Neither calculated nor measured, every value below is a machine-learned model's estimate of what the named method would find. Some random noise has been added.

Using ML-HSE06, we find that the neutral complex binding energy for an extra Cl atom between lattice sites captured by the V_Cu defect in Cu2O is about 1.3 eV.
The ML-HSE06 functional places the neutral complex binding energy for C occupying one Sn site and an extra F atom between lattice sites in adjacent positions in the rutile SnO2 lattice at about 1.0 eV.
The ML-HSE06 functional places the association energy (energy released on pairing, with all species neutral) for the Mo_i defect paired with Si at a site normally held by Sb at nearest-neighbour distance in zinc-blende GaSb at 0.51 eV.
ML-HSE06 | zinc-blende CdTe with an extra C atom between lattice sites sitting right next to an extra Hf atom between lattice sites | binding energy (cost of moving the two defects far apart, all species neutral) | 3.7 eV
Here the pairing energy (isolated neutral defects minus neutral pair, positive if bound) for the Sr_W substitutional defect with the W vacancy as its nearest neighbour in bulk 2H-WSe2 is given by ML-HSE06 as 0.77 eV.
For ZnSe in which the V_Zn defect has captured the Mn_i defect, we find the ML-HSE06 defect-pair binding energy (all species neutral, positive for attraction) to be about 4.60 eV.
The value we adopt for the ML-HSE06 pair binding energy of the nearest-neighbour configuration of P substituting for Si and Ti substituting for Si in ZrSiO4 (I41/amd) (remark: all defects neutral) is 1.1 eV.
For the Ni interstitial directly beside interstitial Nb in zinc-blende GaSb, the binding energy (separated minus paired, all defects neutral) at the ML-HSE06 level of theory is 1.0 eV.
In the case of the F adatom taken up by an empty S lattice site in monolayer WS2, the binding energy (cost of moving the two defects far apart, all species neutral) from ML-HSE06 is 3.6 eV.
Applied to Ti at an interstitial site as a nearest neighbour of substitutional Pd on the Ga site in β-Ga2O3, ML-HSE06 gives the binding energy (cost of moving the two defects far apart, all species neutral) as 3.0 eV.
The short answer is that the ML-HSE06 pair dissociation energy (energy needed to split the neutral pair into isolated neutral defects) for the C-on-As substitution in the first coordination shell of substitutional N on the As site in GaAs (F-43m) is 0.18 eV.
The value we adopt for the ML-HSE06 pair binding energy of the H-on-O substitution with substitutional Se on the O site as its nearest neighbour in SnO2 (remark: all defects neutral) is about 0.59 eV.
If you need the binding energy (neutral pair relative to its separate neutral parts, positive if bound) for one Cl atom in an interstitial position directly beside the C-on-Al substitution in Al2O3 (R-3c), ML-HSE06 gives 7.2 eV.
ML-HSE06 predicts the pair binding energy (energy of the isolated neutral defects minus that of the neutral pair) for the nearest-neighbour configuration of a single Mg atom replacing N and an interstitial Nb atom in Si2N2O (Cmc21) to be 4.3 eV.
With the ML-HSE06 functional, the binding energy (separated minus paired, all defects neutral) for the nearest-neighbour pair of one N atom in an interstitial position and substitutional C on the Ti site in rutile TiO2 works out to about 1.4 eV.
The ML-HSE06 result for the pair binding energy (energy of the isolated neutral defects minus that of the neutral pair) of the 1NN complex of one Bi atom in place of a host Hf atom with Sr substituting for Hf in hafnon, HfSiO4 is about 5.4 eV.
